1. CdGaBiTe (Pmn21): ML-r2SCAN modulus of rigidity (G) 18.7 GPa